Estimates, from a fitted model

# ML-estimated lattice parameter a [Å]; ML-estimated thermal conductivity λ [W m⁻¹ K⁻¹]; ML-estimated volume per atom [Å³]
KMnF6 [R-3]: 6.79, 1.7, 14.0
LaFCo4 [F-43m]: 5.939, 12, 14.2
CsCdPF [P4/nmm]: 4.574, 1.3, 25
Ba2BeNiO4 [P4/nmm]: 5.798, 2.2, 14.5
Rb2Ca(CO3)2 [R-3m]: 5.477, 1.6, 14.8
AlNiAu2 [Fm-3m]: 5.867, 33, 14.5
CaGe2Sn [P6_3/mmc]: 4.702, 18, 23
Mn5Ga3 [P6_3/mcm]: 6.95, 8, 13.9
LiFeSn0.9Ge0.1 [P4/nmm]: 5.004, 5.9, 16.2
NaSb2ClO4 [P42_12]: 7.18, 2.3, 16.4
ZnCo2O3 [P-3m1]: 3.377, 5.3, 9.9
PbMo0.93W0.07O4 [I4_1/a]: 5.482, 1.6, 15.0
Ge44Fe6Mn32Ga18 [Pm-3m]: 5.694, 6.9, 14.9
SrGe2.33Au1.67 [I4/mmm]: 4.584, 19, 21
Ag3AsSeO3 [R3c]: 8.46, 0.48, 16.7
Fe0.89Mg0.11O4Sb2 [P4_2/mbc]: 8.77, 2.4, 15.6